Predictions of a model fitted to DFT for possibly hypothetical materials.

| formula | space group | system | theory | remark | result |
|---|---|---|---|---|---|
| Co5Ge(12-32) | P-3m1 | - | ML-DFT-r2SCAN | - | E_vac − EF 4.67 eV |
| Ga7La3Pt4(001) | C2/m | - | ML-DFT-r2SCAN | - | E_vac − EF 3.82 eV |
| amorphous Si57Mg33Y10 oxide | - | - | ML-DFT-r2SCAN | a learned potential made the glass | estimated band gap Eg including band-tail states 4.47 eV |
| Sb26Ge14S60 glass | - | - | ML-DFT-r2SCAN | a learned potential made the glass | static relative permittivity 13.1 |
| monolayer WSe2 on PtTe | - | - | ML-r2SCAN+rVV10 | - | unrelaxed work of adhesion 0.33 J m-2 |
| Sb5Ti10V | I422 | - | ML-DFT-r2SCAN | - | modulus of rigidity 63 GPa |
| OScTi(001) | P4/nmm | - | ML-DFT-PBEsol | - | E_vac − EF 1.81 eV |
| BaGaN | P4/nmm | neutral N vacancy, N-rich | ML-DFT-r2SCAN | - | energy of formation 0.82 eV |
| In0.75Al0.1875Ga0.0625As/gallium phosphide interface, coherently strained to (001)-oriented Zn0.125Cd0.875Se | - | - | ML-HSE06 with spin–orbit coupling | this method failed a lab check | conduction band offset (second layer relative to the first layer) 0.20 eV |
| HfO6Ra4 | R-3c | oxygen vacancy diffusion, ion charge: -2, path: the easiest | ML-r2SCAN on a learned potential's paths | - | migration barrier 0.57 eV |
| GeLa2Pt2(111) | C2/c | - | ML-DFT-r2SCAN | - | E_vac − EF 3.00 eV |
| Bi6CdO20P4 | P-1 | - | ML-DFT-r2SCAN | without LO-TO splitting | highest Γ-point phonon frequency 1074 1/cm |
| Tm on InGaP2(110) | - | - | ML-DFT-r2SCAN | - | interface energy per unit area -3.59 J m-2 |
| Cs2WO4 | Pnma | (001) surface, from the bulk band edges | ML-r2SCAN+rVV10 | - | ionization potential (IP) 6.20 eV |
| BaRh2Sn2(107) | I4/mmm | - | ML-RPBE | - | RPBE adsorption energy of OH -0.55 eV |
| CsI5Sn2 | C2/m | - | ML-r2SCAN+rVV10 | - | effective mass of a hole (m*h) 0.33 m0 |